# Estimates from a network trained on simulations for known or invented materials (not first-principles results)

Crystal & Symmetry & Case & Method & Remark & Result \\
\hline
LaCdGaTiO6 & Pc & - & ML-PBE0 & without LO-TO splitting & highest Γ-point phonon frequency 760 cm⁻¹ \\
K2Mo4O13 & Pc & - & ML-r2SCAN meta-GGA & - & shear modulus of elasticity 18.7 GPa \\
CuSbOSe(0 0 1) surface & Pmc2_1 & from the bulk band edges & ML-r2SCAN meta-GGA & - & E_vac − E_VBM 4.74 eV \\
Ga(SO4)F & P-1 & - & ML-r2SCAN meta-GGA & - & low-frequency dielectric constant 6.55 \\
AgTaO3 & R-3c & C_O & ML-HSE06 hybrid DFT & further charges may be stable & (+/0) donor level above the valence band 1.84 eV \\
In2AlN3 & Cmc2_1 & Si_Al & ML-HSE06 hybrid DFT & further charges may be stable & (+/0) donor level above the valence band 2.07 eV \\
Al0.9375In0.0625As–MgSe heterointerface grown on GaAs(001) & - & - & ML-HSE06 + SOC & this method failed a lab check & conduction band step from the first layer to the second layer 0.07 eV \\
a-S46As27Ge21Si6 & - & - & ML-r2SCAN+D3 & a learned potential made the glass & estimated energy gap excluding band tails 1.84 eV \\